Machine-learning estimates, not calculations

Crystal, Space group, Case, Theory, Remark, Result
wurtzite GaN, -, La on Ga's site next to interstitial H, ML-estimated HSE06, -, energy released by the reaction La_Ga(0) + H_i(-1) → La_Ga–H_i(-1) 0.46 eV
sapphire (Al2O3), -, Nb on Al's site next to Ti on Al's site, ML-HSE06, shallow levels aren't counted, ε(0/-1) above the valence band maximum 6.1 eV
monoclinic ZrO2, -, La substituting for Zr in the first coordination shell of Na substituting for Zr, surrogate HSE06, shallow levels aren't counted, transition level for +1/0 relative to the VBM 0.63 eV
HfZrO4, Pc, "1NN complex of the F_O substitutional defect with an interstitial N atom, an ordered alloy", estimated HSE06, shallow levels aren't counted, transition level above valence band (+3/+2) 1.78 eV
ZB GaAs, -, single Ba atom replacing Ga next to one Ag atom in place of a host Ga atom, estimated HSE06, shallow levels aren't counted, transition level above valence band (-2/-3) 1.01 eV
tetragonal rutile SnO2, -, one C atom in an interstitial position next to one Si atom in place of a host Sn atom, estimated HSE06, shallow levels aren't counted, depth of the +2/0 level below the CBM 0.1 eV
2H-WSe2, -, nearest-neighbor pair of Ta at a W site and a Re atom occupying a W site, ML-HSE06, -, "complex binding energy, Re_W(+1) + Ta_W(-1) → Re_W–Ta_W(0) 0.37 eV"
rhombohedral YOF, -, W in interstitial configuration [0], ML-r2SCAN, -, diffusion barrier 1.76 eV
4H-SiC, P63mc, substitutional Ga on the C site and an interstitial Cu atom on neighbouring sites, estimated HSE06, -, binding energy of the neutral pair 2.56 eV
germanium, -, Co(i) in the +3 charge state, surrogate r2SCAN, -, migration enthalpy 0.72 eV
bulk hexagonal BN, -, nearest-neighbor pair of tantalum on the boron site and lanthanum at a boron site, surrogate HSE06, shallow levels aren't counted, "+1/0 level, VBM-referenced 3.26 eV"
In2O3, -, "Nb_In with a neighbouring V_In with charge -1, bixbyite", surrogate HSE06, -, diffusion barrier 3.15 eV
β-Si3N4, -, Zr occupying one Si site in the first coordination shell of substitutional Sn on the Si site, ML-HSE06, shallow levels aren't counted, thermodynamic charge transition level (+1/0) from the valence band 0 eV
α-quartz SiO2, P3221, Sc replacing a Si atom beside a Na atom occupying a Si site, ML-estimated HSE06, -, binding energy of the complex formed via Na_Si(-1) + Sc_Si(-1) → Na_Si–Sc_Si(-2) 0.65 eV
monoclinic HfO2, P21/c, W_Hf-Be_i pair, ML-predicted HSE06, -, binding energy of the complex formed via W_Hf(0) + Be_i(+2) → W_Hf–Be_i(+2) 0.29 eV
W, Im-3m, "substitutional C on the W sublattice diffusing with a W vacancy, bcc", estimated r2SCAN, -, energy barrier for diffusion (excluding formation) 1.88 eV
quartz-type GeO2, -, Ge_O substitutional defect as a nearest neighbour of the Mn interstitial, ML-predicted HSE06, -, binding energy (positive if they attract) (Ge_O(+3) + Mn_i(+2) → Ge_O–Mn_i(+5)) -1.49 eV
ZrSiO4, I41/amd, nearest-neighbor pair of La on the Si site and Ca on the Zr site, estimated HSE06, -, binding energy for Ca_Zr(0) + La_Si(+1) → Ca_Zr–La_Si(+1) 1.34 eV
Y3Al5O12, Ia-3d, "C_int(+4), garnet", ML-estimated HSE06, -, rate-limiting migration barrier 1.45 eV
cubic BAs, F-43m, 1NN complex of the Mg_B substitutional defect with Ag at a site normally held by B, surrogate HSE06, -, binding energy (positive if they attract) (Ag_B(-2) + Mg_B(-1) → Ag_B–Mg_B(-3)) -0.68 eV
rutile TiO2, -, C_O-F_O complex, ML-HSE06, -, pair binding energy (C_O(+6) + F_O(+1) → C_O–F_O(+7)) -0.19 eV
InGaZnO4, P2/m, "Mg at a Ga site paired with an O_In substitution, an ordered alloy", ML-estimated HSE06, shallow levels aren't counted, ε(0/-1) − E_V 2.22 eV
AlN, -, "Mn in interstitial configuration with charge +3, wurtzite", ML-r2SCAN, -, migration barrier 2.04 eV
β-Ga2O3, -, single Cd atom replacing Ga as a nearest neighbour of a single Zn atom replacing Ga, ML-estimated HSE06, -, "complex binding energy, Cd_Ga(-1) + Zn_Ga(-1) → Cd_Ga–Zn_Ga(-2) -0.39 eV"
wurtzite BeO, -, B on Be's site next to interstitial Li, ML-predicted HSE06, -, binding energy (positive if they attract) (B_Be(-2) + Li_i(-1) → B_Be–Li_i(-3)) 3.83 eV
CdTe, F-43m, "Sn on Cd moving with a neighbouring V_Cd in the 0 charge state, zinc-blende", ML-r2SCAN, -, hopping barrier for long-range diffusion 1.46 eV
zinc-blende InP, -, Ge substituting for In as a nearest neighbour of the In_i defect, surrogate HSE06, -, defect-pair binding energy for Ge_In(+1) + In_i(+3) → Ge_In–In_i(+4) -1 eV
sphalerite ZnSe, -, B on Zn's site next to interstitial Mn, ML-predicted HSE06, -, energy gain upon B_Zn(+1) + Mn_i(-1) → B_Zn–Mn_i(0) 1.23 eV
rhombohedral perovskite LaAlO3, -, F_O-Sn_Al pair, ML-HSE06, -, pair binding energy at total charge -1 0.66 eV
cubic CaF2, -, P_F substitution paired with Sc at a Ca site, ML-predicted HSE06, shallow levels aren't counted, distance of the +5/+3 level below the conduction band 6.8 eV
zinc-blende ZnTe, -, nearest-neighbor pair of substitutional potassium on the zinc sublattice and fluorine on the tellurium site, ML-estimated HSE06, shallow levels aren't counted, location of ε(0/-2) above the valence band edge 1.86 eV
molybdenite (MoS2), P63/mmc, nearest-neighbour configuration of N substituting for S and one Ba atom in place of a host Mo atom, ML-estimated HSE06, -, "binding energy, neutral complex from neutral partners 1.03 eV"